# Output of a DFT surrogate

AgGaZrO4 in Cm | ML-r²SCAN | stiffness coefficient c<sub>66</sub>: 37.7 GPa